crystal; space group; case; theory; remark; result
Bi (0001)–1L-antimonene interface; -; -; ML-r²SCAN+rVV10; -; unrelaxed W_sep 0.31 J m⁻²
CsAs; P21/c; (100) surface; ML-r²SCAN+rVV10; -; valence band maximum below the vacuum level 1.68 eV
Mg₂VO₃; I4/mmm, No. 139; Mgᵢ diffusion, ion charge: 1, path: the easiest; ML-HSE06 on a learned potential's paths; -; E_m 0.82 eV
P6/mmm YB2(11-20) on P-4m2 InGaP2(100) [zincblende (110)]; -; -; ML-r²SCAN+rVV10 with HSE06 band edges; this method failed a lab check; n-type Schottky barrier height 0.80 eV
Sn₃SbTe₂(001) surface; Immm, No. 71; -; ML-r²SCAN+rVV10; -; work function φ 4.39 eV
A15 W; -; dilute Ba impurity; ML-r2SCAN; -; solution enthalpy referenced to the pure solute element 7.35 eV
ordered SiPSb₃; P2₁/c, No. 14; -; ML-r²SCAN and r²SCAN+rVV10; -; static dielectric constant κ 15.0
amorphous Si58Y42 oxynitride with 31% N; -; -; ML-r2SCAN; a learned potential made the glass; ΔE_form -2.68 eV/atom
NbH₂/ZnO (0001) metal-semiconductor junction; -; -; ML-r²SCAN with HSE06 band edges; this method failed a lab check; n-type Schottky barrier height -0.15 eV
a-SiO₂/a-HfO₂ heterostructure with a ternary oxide interlayer of 50 cation% Eu and 50 cation% Rb; -; -; ML-r2SCAN; "a learned potential made the glass; this method failed a lab check; the HfO2 is largely crystalline"; V_th shift -1.302 V
Y₅Sc₅Al₂Sn₃; Cm, No. 8; -; ML-r2SCAN; -; plasma frequency ω_p 1.55 eV
Na₅SbO₅; C2/m, No. 12; -; ML-HSE06; -; optical dielectric constant 2.82
Sr₈HfZr₇O₂₄; P1̄, No. 2; Zrᵢ defect; ML-HSE06; further charges may be stable; (+/0) thermodynamic transition level above the valence band edge 4.95 eV
Li₃Bi₂PH₆; Pnna, No. 52; -; ML-r²SCAN+rVV10; -; bulk modulus B 21.7 GPa
R3̄m Pt₃Te₄ (0001) on top of Pnma BaI₂ (100); -; -; ML-r²SCAN+rVV10 with HSE06 band edges; this method failed a lab check; n-type Schottky barrier height 1.86 eV
Dy3Rh4Sn13; Pm-3n; (110) surface; ML-r2SCAN; -; specific surface energy 0.86 J m⁻²
CsBa2NaTa2V2O12; P4/nmm; -; ML-r2SCAN; without LO-TO splitting; ω_max(Γ) 845 1/cm
amorphous La68Sc17Ta15 oxide; -; -; ML-r²SCAN with HSE06's shift; "a learned potential made the glass; this method failed a lab check"; predicted Tauc optical gap 5.08 eV
Nb; Fm-3m; dilute Pd solute; ML-r2SCAN; -; solution enthalpy referenced to the pure solute element -0.84 eV
Bi₂GeO₅; Cmc2₁, No. 36; Sn_Bi defect, growth conditions giving the lowest defect formation energy; ML-r²SCAN with HSE06 band edges; further charges may be stable; formation energy with the Fermi level at midgap 1.56 eV
Cs₁₀Al₅P₅S₈O₁₂; P2₁/m, No. 11; -; ML-r2SCAN; without LO-TO splitting; ω_max(Γ) 1146 1/cm
LaCu₃Al₅; Cmcm, No. 63; -; ML-r2SCAN; -; predicted electronic band gap 0.00 eV
amorphous gallium-germanium-arsenic-sulfur (14 at.% Ga, 12 at.% Ge, 40 at.% As and 34 at.% S); -; -; an ML model of a learned potential; -; ρ_mass 3.93 g/cm3
Sb in Ag at 900 K; -; -; ML-r2SCAN; -; free energy of grain boundary segregation -0.15 eV